Estimates, from a fitted model

It is well established that the ML-estimated linear thermal expansion coefficient of LiFeS2 is 12 10⁻⁶/K. ZrZn2O4 is described by an ML-estimated linear expansion coefficient of 8 ×10⁻⁶ K⁻¹.